Estimated by a model fitted to DFT

When a single Ta atom replacing Hf and the Be_i defect on neighbouring sites in monoclinic HfO2 (P21/c) is calculated with surrogate HSE06, the neutral complex dissociation energy is 0.41 eV.
When silver replacing an aluminum atom paired with lithium substituting for aluminum in alpha-Al2O3 (R-3c) is calculated with ML-predicted HSE06 (remark: shallow levels aren't counted), the location of ε(-3/-4) above the valence band edge is 3.45 eV.
When a sodium atom at an interstitial site beside beryllium substituting for silicon in 4H-SiC is calculated with ML-estimated HSE06 (remark: shallow levels aren't counted), the transition level above valence band (0/-1) is 0.55 eV.
We ran ML-estimated HSE06 on the Y-on-Ga substitution immediately neighbouring substitutional Na on the Ga site in α-GaN and found that its E_B (neutral) is 0.17 eV.